Formula  Symmetry  System  Theory  Remark  Result
trigonal LiYHf2S6  P-31m  -  ML-r2SCAN  -  bulk modulus B0 34.7 GPa
ZnSc3Ga5TiO15  C2/m  -  ML-r2SCAN  -  shear modulus 68 GPa
hexagonal Al3H3W2O12  P-62m  -  ML-r2SCAN  -  me* 3.5 m0
orthorhombic TiSeO4  Pna21  Nb dopant on a Ti site  ML-r2SCAN with HSE06 band edges  further charges may be stable  (+1/0) charge transition level above the VBM 3.26 eV
tetragonal CsBe4As3  P4/mmm  Ge dopant on an As site  ML-r2SCAN with HSE06 band edges  further charges may be stable  (0/-1) charge transition level above the VBM 0.18 eV
rhombohedral BRuF6  R-3  (11-20) surface plane, from the bulk band edges  ML-HSE06  -  E_vac − E_VBM 9.21 eV
monoclinic Mg4MnV2I14  P21  -  ML-r2SCAN+U and PBEsol+U  -  total (electronic + ionic) dielectric constant 7.5
MoIr3 on α-Ga2O3(0001)  -  -  ML-r2SCAN  -  interfacial energy 2.46 J/m²
trigonal TaZr2N3  P-3m1  (10-12) surface plane  ML-r2SCAN  -  r²SCAN ΔE_ads(H) -0.60 eV
Mg3PoTe2  P3m1  -  ML-r2SCAN+rVV10, quasi-harmonic to first order  -  direction-averaged linear expansion coefficient αL(300 K) computed with the r2SCAN functional 5.1 10⁻⁶/K
P63/mcm Nb5N6(0001) on C2/c GdNbO4(010)  -  -  ML-r2SCAN+rVV10  this method failed a lab check  work of separation 1.48 J/m²
Os3Ti/a-Al2O3 gate stack  -  -  ML-r2SCAN  a learned potential made the glass; this method failed a lab check  gate electrode EWF 4.32 eV